A machine-learned model estimated all of the following values to approximate the stated functional; they are not calculations or measurements. Some random noise has been added.

The table lists the ML-HSE binding energy for neutral pair from neutral constituents (energy cost of separating the pair) for a nearest-neighbor Cu_i–Al_i pair in 2H-WS2 (P63/mmc) as 0.30 eV.
The binding energy (separated minus paired, all defects neutral) for the first-neighbour pair formed by an extra Ag atom on the monolayer and a single O atom replacing S in monolayer WS$_2$, according to ML-HSE, is 0.87 eV.
For the binding energy (positive if they attract) (between neutral defects) for a defect pair of F at an interstitial site and a substitutional As impurity at the O site (F_i–As_O) in α-tin monoxide (P4/nmm, no. 129), the ML-HSE value is 0.28 eV.
The entry for As on W's site next to interstitial Mn in 2H-WS2 (P63/mmc) records the ML-HSE binding energy (positive if they attract) (between neutral defects) as 2.26 eV.
Within ML-HSE, the E_bind (neutral defects, energy released on pairing) for interstitial W complexed with interstitial S in monoclinic HfO2 comes to 3.5 eV.
In this work, the E$_b$ (positive if bound) for neutral defects for Se on S's site next to interstitial W in 2H-WS2 (P63/mmc) at the ML-HSE level is -0.1 eV.
ML-HSE puts the E_bind (neutral pair from neutral constituents, positive if bound) for the N-Sn pair (N_i–Sn_Mg) in MgO at about 4.6 eV.
Here the complex binding energy (energy cost of separating the pair) for neutral pair from neutral constituents for iron in an interstitial position complexed with silicon substituting for oxygen in hexagonal lanthana is given by ML-HSE as 3.33 eV.
The binding energy Eb for neutral pair from neutral constituents (positive if bound) that ML-HSE assigns to O on P's site next to interstitial C in zinc-blende InP (F-43m) is about 2.2 eV.
Property: binding energy of the complex (neutral pair from neutral constituents, energy released on pairing); system: the (Y_B + Pt_i) complex in zinc-blende BAs; ML-HSE value: 2.43 eV.
Next is the Si_As-Sc_i associate in GaAs, where ML-HSE puts the binding energy (positive if they attract) (between neutral defects) at 1.93 eV.
For the Na adatom paired with a single Sn atom replacing W at nearest-neighbour distance in monolayer WSe$_2$, the association energy (energy released on pairing, with all species neutral) at the ML-HSE level of theory is 1.96 eV.
For Bi on Al's site next to Hf on Al's site in corundum (Al2O3), we find the ML-HSE binding energy (positive if they attract) (between neutral defects) to be 1.6 eV.
For Ge$_\text{Si}$-Bi$_\text{Si}$ in zircon-type hafnium silicate, the complex binding energy (isolated defects minus complex) for neutral pair from neutral constituents expected from ML-HSE is 0.98 eV.
The value we adopt for the ML-HSE pairing energy (neutral defects, isolated defects minus complex) of the complex formed by Ag at an interstitial site and Ti at an interstitial site in bixbyite In2O3 is about 0.3 eV.
